Machine-learning estimates, not calculations

When the SiTe₂(0001)/Sc₂C(10-10) interface is calculated with estimated r2SCAN+rVV10, the work of interfacial separation is 2.61 J/m^2.
We ran estimated r2SCAN+rVV10 on the SrIn₂P₂(0001)/CoF₂(101) interface and found that its work of interfacial separation is 1.03 J/m^2.
We ran estimated r2SCAN+rVV10 on the tetragonal MoO₂(001)/Os(0001) interface and found that its work of interfacial separation is 2.26 J/m^2.
We ran estimated r2SCAN+rVV10 on the TbHg(100)/BaWO₄(001) interface (remark: this method failed a lab check: work of separation) and found that its work of interfacial separation is 1.39 J/m^2.
We ran estimated r2SCAN+rVV10 on the Hf₂Ge(101)/NaTlO₂(10-14) interface (remark: this method failed a lab check: work of separation) and found that its work of interfacial separation is 3.62 J/m^2.
When the CdO(100)/Si₃Ge(110) [diamond structure (100)] interface is calculated with estimated r2SCAN+rVV10, the work of interfacial separation is 2.25 J/m^2.
When Pnma SrNbO3(010) on Pm-3m NdZn(100) is calculated with estimated r2SCAN+rVV10, the work of interfacial separation is 2.49 J/m^2.
When the CoSn₂(100)/PtTe₂(0001) interface is calculated with estimated r2SCAN+rVV10, the work of interfacial separation is 0.67 J/m^2.
When Im-3m Ta(100) on Immm Na2PtO2(001) is calculated with estimated r2SCAN+rVV10 (remark: this method failed a lab check: work of separation), the work of interfacial separation is 1.52 J/m^2.
We ran estimated r2SCAN+rVV10 on the V₂AlC(0001)/BaTe(100) interface (remark: this method failed a lab check: work of separation) and found that its work of interfacial separation is 1.4 J/m^2.
We ran estimated r2SCAN+rVV10 on Pa-3 PdSb2(100) on Pm-3m Cu3Au(111) and found that its work of interfacial separation is 1.74 J/m^2.
When the interface between Zn(0001) and LiF(001) (rock salt type) is calculated with estimated r2SCAN+rVV10 (remark: this method failed a lab check: a work of adhesion's change between two substrates), the work of separation (WoS) is 0.25 J/m^2.